Estimated by a model fitted to DFT

## wurtzite GaN (P63mc), Mo on Ga's site next to O on N's site
ML-predicted hybrid DFT (HSE06) results
complex binding energy (Fermi level at the valence band maximum, isolated defects minus complex): -2.07 eV